A fitted model's guesses (not calculations):

Calculations on orthorhombic BiBr2LiS (No. 63) with ML-r2SCAN+rVV10 yield a bulk modulus of 30.7 GPa. Calculations on orthorhombic Ag2InS4Sn (No. 31) with ML-r2SCAN+rVV10 yield a bulk modulus of 53 GPa. With ML-r2SCAN, we obtain for orthorhombic NiP2Ru (No. 31) a bulk modulus of 202 GPa. Calculations on Ga8Sn2As5P7 (Amm2) with ML-r2SCAN+rVV10 yield a bulk modulus of 73 GPa.